Surrogate-model predictions

Task: estimate the estimated HSE06 result for Sr at a Ti site beside a Be_Ti substitution in rutile TiO2 (space group P42/mnm).
Answer: energy gain upon Be_Ti(-2) + Sr_Ti(0) → Be_Ti–Sr_Ti(-2) 1.2 eV